Surrogate-model predictions

hexagonal niobium disilicide (10-11)/hexagonal strontium(10-10) by estimated r2SCAN+rVV10 => separation work 2.25 J m-2
orthorhombic cobalt monoboride (001)/monoclinic Nb6C5(11-1) by estimated r2SCAN+rVV10 => separation work 5.15 J m-2
tetragonal tin dioxide (101)/tetragonal lutetium phosphate (110) by estimated r2SCAN+rVV10 => separation work 1.15 J m-2
cubic CoGa(111)/trigonal discandium carbide (0001) by estimated r2SCAN+rVV10 => separation work 3.58 J m-2
monoclinic Cu6Sn5(001)/orthorhombic barium iodide (101) by estimated r2SCAN+rVV10 (remark: this method failed a lab check: work of separation) => separation work 0.46 J m-2
orthorhombic Zr3AlN(001)/tetragonal iron platinum (001) by estimated r2SCAN+rVV10 => separation work 4.29 J m-2
cubic hafnium nitride (100)/orthorhombic germanium monosulfide (100) by estimated r2SCAN+rVV10 (remark: this method failed a lab check: work of separation) => separation work 1.2 J m-2
Fm-3m Ir2P(110) on P21/m MoTe2(001) by estimated r2SCAN+rVV10 => separation work 1.24 J m-2
Fd-3m YIr2(100) on Pnma Ca2GeO4(100) by estimated r2SCAN+rVV10 (remark: this method failed a lab check: work of separation) => separation work 1.52 J m-2
zircon terbium vanadate (100)/rhombohedral barium hexafluorostannate (11-20) by estimated r2SCAN+rVV10 => separation work 0.62 J m-2
hexagonal Pt2Ge(10-10)/tetragonal Zr9S2(001) by estimated r2SCAN+rVV10 => separation work 5.03 J m-2
hexagonal tungsten mononitride (0001)/orthorhombic Pd2B(101) by estimated r2SCAN+rVV10 => separation work 4.97 J m-2
polar orthorhombic zirconia(100)/columbite-type calcium metaniobate (010) by estimated r2SCAN+rVV10 => separation work 2.13 J m-2
cubic cobalt disilicide (110)/rutile-type iridium oxide (110) by estimated r2SCAN+rVV10 => separation work 3.11 J m-2
tetragonal CoPt(101)/hexagonal tantalum disilicide (0001) by estimated r2SCAN+rVV10 => separation work 4.69 J m-2
rhombohedral AgScO2(01-12)/rhombohedral antimony triiodide (10-11) by estimated r2SCAN+rVV10 => separation work 0.35 J m-2
orthorhombic Cu2SnTe3(010)/cubic NbRuSb(110) by estimated r2SCAN+rVV10 (remark: this method failed a lab check: work of separation) => separation work 2.13 J m-2
cubic gallium antimonide (100)/tetragonal thorium oxysulfide (001) by estimated r2SCAN+rVV10 => separation work 0.4 J m-2
cubic rubidium selenide (110)/cubic cadmium sulfide (100) by estimated r2SCAN+rVV10 => separation work 0.69 J m-2
tetragonal tin(110)/tetragonal Sr2Nb5O9(001) by estimated r2SCAN+rVV10 => separation work 1.07 J m-2
orthorhombic AuSn4(010)/gallium selenide (0001) (P6_3/mmc) by estimated r2SCAN+rVV10 (remark: this method failed a lab check: work of separation) => separation work 0.31 J m-2
R-3 BaSnF6(10-10) on P-1 HfZrO4(001) [baddeleyite (001)] by estimated r2SCAN+rVV10 => separation work 1.41 J m-2
half-Heusler DyNiSb(100)/cubic zinc telluride (110) by estimated r2SCAN+rVV10 => separation work 1.11 J m-2
tetragonal cadmium tin arsenide (100)/tetragonal Cu2CdSiTe4(001) by estimated r2SCAN+rVV10 => separation work 0.55 J m-2